Task: estimate the ML-r2SCAN+rVV10 with HSE06 band edges result for Fdd2 Au2O3(010) on Ibam Ba2ZnAs2(010).
Answer: hole barrier from Au2O3 into Ba2ZnAs2 -1.13 eV

Task: estimate the ML-r2SCAN meta-GGA result for Al16CuSi4As8Se8 (space group R3m, No. 160).
Answer: compression modulus 50.7 GPa

Task: estimate the ML-HSE06 hybrid DFT result for melt-quenched amorphous GeO2–Al2O3 (98.5 mol% GeO2, 1.5 mol% Al2O3) (remark: a learned potential made the glass).
Answer: predicted E_g including tail states 4.84 eV

Task: estimate the ML-r2SCAN meta-GGA result for SrBiPaO5 (space group C2/c, No. 15).
Answer: predicted band gap 3.04 eV

Task: estimate the ML-r2SCAN meta-GGA result for Nb15MnC16 (space group Im-3m, No. 229).
Answer: predicted band gap 0.00 eV

Task: estimate the ML-r2SCAN+rVV10 with HSE06 band edges result for ZrS3 monolayer/Pb (100) (remark: this method failed a lab check).
Answer: Schottky barrier to the conduction band 0.08 eV

Task: estimate the ML-r2SCAN+rVV10 result for Cs2KTlCl4 (space group P2/m).
Answer: effective mass of holes 3.09 m₀

Task: estimate the ML model of a learned potential result for melt-quenched amorphous Si0.67Sc0.2Y0.13O1.12N0.48.
Answer: density ρ 3.20 g/cm3

Q: What does ML-r2SCAN meta-GGA give for the (011) facet of CuNi (space group Pmma, No. 51)?
A: The WF is 4.76 eV.

Task: estimate the ML-r2SCAN+rVV10, from the Fermi surface result for KCr2F12 (space group P-1).
Answer: mean free-carrier plasma frequency ω_pl 0.41 eV

Task: estimate the ML-r2SCAN meta-GGA result for Na2SrZn4Fe4Sb8O32 (space group P1, No. 1).
Answer: predicted band gap 1.66 eV

Q: What does ML-HSE06 hybrid DFT give for the (011) facet of YAl7N8 (space group Cm, No. 8) (from the bulk band edges)?
A: The IP is 5.51 eV.

Task: estimate the ML-r2SCAN+rVV10 with HSE06 band edges result for face-centered cubic Pt (111) deposited on cubic C (111) (remark: this method failed a lab check).
Answer: Schottky barrier to the conduction band 4.33 eV

Task: estimate the ML-r2SCAN+rVV10 result for the (20-1) facet of NaAu2Sb2 (space group C2/m, No. 12).
Answer: WF 3.63 eV

Q: What does ML-r2SCAN meta-GGA give for the (221) facet of MgCuAu2 (space group P4/mmm, No. 123)?
A: The WF is 4.33 eV.

Q: What does ML-r2SCAN+rVV10 give for amorphous S29Ge31Sc40 (remark: a learned potential made the glass)?
A: The density ρ is 4.10 g/cm3.